Estimated by a model fitted to DFT

[ML-predicted r2SCAN+rVV10] hexagonal Mg(10-10) with an orthorhombic LaRh(010) overlayer: W_sep = 1.33 J/m2
[ML-predicted r2SCAN+rVV10] TaN-terminated ε-TaN-type TaN(0001) with an In(101) overlayer (remark: this method has passed no lab check, and failed one on pairs that react): W_sep = 1.25 J/m2
[ML-predicted r2SCAN+rVV10] orthorhombic CrB(010) with a tetragonal TiSb2(110) overlayer: W_sep = 3.35 J/m2
[ML-predicted r2SCAN+rVV10] trigonal PdTe2(0001) with a rhombohedral Ni3S2(01-12) overlayer: W_sep = 1.49 J/m2
[ML-predicted r2SCAN+rVV10] cubic TbAs(100) with a tetragonal TiGa3(001) overlayer: W_sep = 1.53 J/m2
[ML-predicted r2SCAN+rVV10] P6/mmm NbB2(10-11) on I41/amd Sn(100): W_sep = 1.6 J/m2
[ML-predicted r2SCAN+rVV10] cubic Bi4Si3O12(110) with an orthorhombic CaTiO3(100) overlayer: W_sep = 0.85 J/m2
[ML-predicted r2SCAN+rVV10] monoclinic SrGa4O7(001) with an orthorhombic CaTiO3(001) overlayer: W_sep = 1.3 J/m2
[ML-predicted r2SCAN+rVV10] trigonal SnSe2(0001) with an InSe(0001) [P6_3/mmc] overlayer: W_sep = 0.28 J/m2
[ML-predicted r2SCAN+rVV10] tetragonal AgAlSe2(101) with a cubic V(100) overlayer (remark: this method failed a lab check: work of separation): W_sep = 2.38 J/m2
[ML-predicted r2SCAN+rVV10] hexagonal Mg(0001) with a cubic LaBi(100) overlayer: W_sep = 0.94 J/m2
[ML-predicted r2SCAN+rVV10] cubic Nb(100) with a hexagonal Sc5Si3(0001) overlayer: W_sep = 3.12 J/m2
[ML-predicted r2SCAN+rVV10] rhombohedral Mo3Te4(10-11) with a monoclinic Pt6Si5(001) overlayer: W_sep = 1.27 J/m2
[ML-predicted r2SCAN+rVV10] hexagonal Pt2B(10-10) with a hexagonal Ti3SiC2(0001) overlayer: W_sep = 5.52 J/m2
[ML-predicted r2SCAN+rVV10] P213 CoSi(100) on Fm-3m CdO(100) (remark: this method failed a lab check: work of separation): W_sep = 1.48 J/m2
[ML-predicted r2SCAN+rVV10] orthorhombic Pd3B(001) with a cubic PaIr3(100) overlayer: W_sep = 3.63 J/m2
[ML-predicted r2SCAN+rVV10] tetragonal NbGa3(112) with a tetragonal TiAl3(101) overlayer: W_sep = 3.01 J/m2
[ML-predicted r2SCAN+rVV10] Fm-3m Ni(100) on P-3m1 TiSe2(0001): W_sep = 1.79 J/m2
[ML-predicted r2SCAN+rVV10] rhombohedral Bi2Se3(0001) with a cubic Ir(111) overlayer (remark: this method failed a lab check: work of separation): W_sep = 1.22 J/m2
[ML-predicted r2SCAN+rVV10] orthorhombic MgSiN2(100) with an orthorhombic TaNi3(100) overlayer (remark: this method failed a lab check: work of separation): W_sep = 2.94 J/m2
[ML-predicted r2SCAN+rVV10] cubic ThTe(100) with a cubic ScNi2(110) overlayer: W_sep = 3.89 J/m2
[ML-predicted r2SCAN+rVV10] hexagonal InN(0001)A with a cubic Rb2SnCl6(111) overlayer: W_sep = 0.71 J/m2
[ML-predicted r2SCAN+rVV10] Ia-3 Dy2O3(110) on I-42d CuBS2(101): W_sep = 1.3 J/m2
[ML-predicted r2SCAN+rVV10] P63/mmc Nb2GaC(0001) on Pnma BaCu2Se2(100) (remark: this method failed a lab check: work of separation): W_sep = 3.22 J/m2